monoclinic As2 Be3 O8 (P21/c, No. 14), neutral vacancy on the arsenic sublattice (V_As), As-rich conditions by ML-r²SCAN -> formation energy of the unrelaxed defect 13.6 eV
tetragonal Mg1 Pd1 Sn2 Y1 (P4/nmm, No. 129) by ML-r²SCAN -> unscreened plasma energy of the conduction electrons 3.85 eV